Machine-learning estimates for materials that may not exist

1. ScZr3Zn8 intermetallic (R3m): ML-r²SCAN plasma frequency 3.16 eV